Estimated by a model fitted to DFT

According to estimated r²SCAN+rVV10, cubic ZnRh2O4(110) with an orthorhombic NiB(010) overlayer (remark: this method failed a lab check: work of separation) has a separation work of 2.54 J/m².

According to estimated r²SCAN+rVV10, Fm-3m Cu(100) on I4/mmm NbPd3(101) has a separation work of 3.49 J/m².

According to estimated r²SCAN+rVV10, hexagonal Mn5Ge3(10-10) with a tetragonal TiAl3(101) overlayer has a separation work of 2.86 J/m².

According to estimated r²SCAN+rVV10, tetragonal Bi2MgO6(110) with a cubic Fe(110) overlayer (remark: this method failed a lab check: work of separation) has a separation work of 4.94 J/m².

At the estimated r²SCAN+rVV10 level, cubic TmTl(111) with a cubic GdSb(100) overlayer shows a separation work of 1.61 J/m².

According to estimated r²SCAN+rVV10, tetragonal TiAl3(001) with a tetragonal FePd(001) overlayer has a separation work of 4.81 J/m².

According to estimated r²SCAN+rVV10, tetragonal Sn(100) with a cubic HgPo(110) overlayer has a separation work of 0.94 J/m².

According to estimated r²SCAN+rVV10, cubic GaAs(110) with a cubic Li(110) overlayer (remark: this method failed a lab check: work of separation) has a separation work of 1.58 J/m².

According to estimated r²SCAN+rVV10, cubic NdTe(100) with an orthorhombic LaRh(010) overlayer has a separation work of 1.01 J/m².

At the estimated r²SCAN+rVV10 level, cubic MnS(100) with a trigonal Ge2Sb2Te5(0001) overlayer shows a separation work of 0.4 J/m².

At the estimated r²SCAN+rVV10 level, cubic SrCl2(110) with a cubic Ge(110) overlayer shows a separation work of 0.39 J/m².

According to estimated r²SCAN+rVV10, orthorhombic GdGaO3(001) with an orthorhombic Sr2GeSe4(100) overlayer has a separation work of 0.86 J/m².